Calculated results with some random noise added

The complex formed by fluorine in an interstitial position and beryllium replacing gallium in GaN was studied in approximate DFT-HSE06 (remark: Be_Ga–F_i(+1) can rearrange into a lower defect; Be_Ga–F_i can rearrange into a lower defect; F_i can rearrange into a lower defect), where its E_bind (energy cost of separating the pair) for (Be_Ga–F_i)¹⁺ formed from Be_Ga⁰ + F_i¹⁺ equals 1.25 eV. The complex formed by cobalt in an interstitial position and aluminum on a lattice site in Si was studied in approximate DFT-HSE06, where its E_bind (energy cost of separating the pair) for EF = Ev + Eg/2 equals 0.74 eV. The complex formed by nitrogen in an interstitial position and fluorine replacing oxygen in monoclinic HfO2 was studied in approximate DFT-HSE06 (remark: F_O–N_i can rearrange into a lower defect; N_i can rearrange into a lower defect), where its E_bind (energy cost of separating the pair) for (F_O–N_i)²⁺ formed from F_O¹⁺ + N_i¹⁺ equals -0.05 eV. Within approximate DFT-HSE06, an oxygen–aluminum divacancy in θ-Al2O3 (remark: v_Al(-3) may not be converged) is found to have an E_bind (energy cost of separating the pair) for (v_Al–v_O)²⁻ formed from v_Al³⁻ + v_O¹⁺ of 2.67 eV. Within approximate DFT-HSE06, As on C's site next to Mg on C's site in C (space group Fd-3m) is found to have an E_bind (energy cost of separating the pair) for (As_C–Mg_C)¹⁺ formed from As_C¹⁺ + Mg_C⁰ of 2.78 eV. Mg on Hf's site next to N on O's site in HfZrO4 (space group Pc) (an ordered alloy) was studied in approximate DFT-HSE06 (remark: the host may rearrange around Mg_Hf(+1); a lower state of Mg_Hf(+1) may be missing; the host may rearrange around N_O(+7); N_O(+7) may not be converged), where its E_bind (energy cost of separating the pair) for Fermi level at the host's own trapped hole's level equals 1.15 eV. Within approximate DFT-HSE06, C on Si's site next to C on Si's site in 3C-SiC (space group F-43m) is found to have an E_bind (energy cost of separating the pair) for (C_Si–C_Si)¹⁺ formed from C_Si⁰ + C_Si⁰ + h⁺ of 0.27 eV. The complex formed by a missing boron atom and oxygen replacing nitrogen in BN (space group F-43m, #216) was studied in approximate DFT-HSE06 (remark: v_B(-3) may not be converged), where its E_bind (energy cost of separating the pair) for n-type limit, EF = Ec equals 3.27 eV. The complex formed by interstitial nitrogen and interstitial nitrogen in AlN was studied in approximate DFT-HSE06, where its E_bind (energy cost of separating the pair) for (N_i–N_i)¹⁻ formed from N_i¹⁻ + N_i⁰ equals 0.86 eV.